At the ML-r2SCAN+rVV10 level, Ba4P2O [Cmce] (remark: without LO-TO splitting) shows a maximum zone-center phonon frequency (no LO-TO splitting) of 372 cm^-1. According to ML-r2SCAN+U, SrMnP4O12 [C2/c, #15] (remark: without LO-TO splitting) has a maximum zone-center phonon frequency (no LO-TO splitting) of 1325 cm^-1. At the ML-r2SCAN level, Sr5Au2O8 [I4/mmm, #139] (remark: without LO-TO splitting) shows a maximum zone-center phonon frequency (no LO-TO splitting) of 574 cm^-1. According to ML-r2SCAN, S2O4(P2O7) [Pnma, #62] (remark: without LO-TO splitting) has a maximum zone-center phonon frequency (no LO-TO splitting) of 1492 cm^-1. According to ML-HSEsol, AgScSnS3 [Pnma, #62] (remark: without LO-TO splitting) has a maximum zone-center phonon frequency (no LO-TO splitting) of 356 cm^-1. According to ML-r2SCAN, Fe2NiPt [P4/mbm] (remark: without LO-TO splitting) has a maximum zone-center phonon frequency (no LO-TO splitting) of 278 cm^-1. At the ML-r2SCAN+U level, MnGa4O8 [C2/m, #12] (remark: without LO-TO splitting) shows a maximum zone-center phonon frequency (no LO-TO splitting) of 787 cm^-1. At the ML-r2SCAN level, Co4Ta2O9 [P21/c, #14] (remark: without LO-TO splitting) shows a maximum zone-center phonon frequency (no LO-TO splitting) of 816 cm^-1.